| crystal | method | GB segregation free energy [eV] |
|---|---|---|
| Zn in Al at 650 K | ML-r²SCAN | -0.16 |
| Fe-doped Cu at 650 K | ML-r²SCAN | -0.14 |